Rough figures, taken from calculations and perturbed at random.

Approximate r2SCAN+rVV10 with HSE06 band edges band offset VBM(film) − VBM(substrate) for P-4m2 AlInP2(100) [zincblende (110)] on R3m BaTiO3(11-20): 3.3 eV.
For a SrS2(001)/CaTe(100) heterostructure, we find the approximate r2SCAN+rVV10 with HSE06 band edges band offset VBM(film) − VBM(substrate) to be -1.04 eV.
Approximate r2SCAN+rVV10 with HSE06 band edges puts the band offset VBM(film) − VBM(substrate) for a hexagonal Si3N4(0001)/PbI2(0001) [4H polytype] heterostructure at 1.06 eV.
System: a cubic GaN(110)/tetragonal BaTiO3(110) heterostructure; functional: approximate r2SCAN+rVV10 with HSE06 band edges; band offset VBM(film) − VBM(substrate): 1.63 eV.
The short answer is that the approximate r2SCAN+rVV10 with HSE06 band edges band offset VBM(film) − VBM(substrate) for a Co3O4(110)/SrCN2(01-12) heterostructure is -0.66 eV.
Density functional theory with approximate r2SCAN+rVV10 with HSE06 band edges puts the band offset VBM(film) − VBM(substrate) for P42/mnm GeO2(100) on R-3m KNdTe2(10-11) (remark: 4f levels left out) at -3.61 eV.
Going by approximate r2SCAN+rVV10 with HSE06 band edges, the band offset VBM(film) − VBM(substrate) for Pm-3m SrTiO3(100) on P42/nmc ZrO2(001) should be 0.65 eV.
Next is R-3m Ba3Nb2O8(01-12) on Fm-3m MnSe(100), where approximate r2SCAN+rVV10 with HSE06 band edges puts the band offset VBM(film) − VBM(substrate) at -3.56 eV.
The band offset VBM(film) − VBM(substrate) that approximate r2SCAN+rVV10 with HSE06 band edges assigns to Cmc21 Gd3GaO6(110) on C2/c SrSiO3(11-1) (remark: 4f levels left out) is 1.61 eV.
For a SnSe(100) (Pnma)/SnO2(100) heterostructure, we find the approximate r2SCAN+rVV10 with HSE06 band edges band offset VBM(film) − VBM(substrate) to be about 2.19 eV.
